Properties predicted by machine learning for materials that may not exist (not simulated directly):

crystal	symmetry	functional	stiffness coefficient c33 [GPa]
rhombohedral Y6MnI10	R-3c, rhombohedral	ML-r²SCAN+rVV10	41